ML estimates for real and hypothetical materials (not first-principles results)

| formula | theory | Schottky barrier to the conduction band [eV] |
|---|---|---|
| Ce(001) on Li2O(111) (antifluorite structure) | ML-r2SCAN+rVV10 with HSE06 band edges | 3.1 |
| Co(0001) on a Sr-terminated SrZrO₃(010) substrate | ML-r2SCAN+rVV10 with HSE06 band edges | 1.8 |
| Co(0001) on a BaSO₄(001) substrate | ML-r2SCAN+rVV10 with HSE06 band edges | 4.0 |
| TiN(001) on BiOCl(001) (matlockite structure) | ML-r2SCAN+rVV10 with HSE06 band edges | -0.4 |
| Cr(110) on an α-silicon nitride-structured Si₃N₄(0001) substrate | ML-r2SCAN+rVV10 with HSE06 band edges | 3.7 |
| Cu₃Au(111) on a ZnF₂(110) substrate | ML-r2SCAN+rVV10 with HSE06 band edges | 1.4 |
| Pd(111) on a NaCl(110) substrate | ML-r2SCAN+rVV10 with HSE06 band edges | 3.1 |
| Ni(001) on a CaMoO₄(112) substrate | ML-r2SCAN+rVV10 with HSE06 band edges | 0.7 |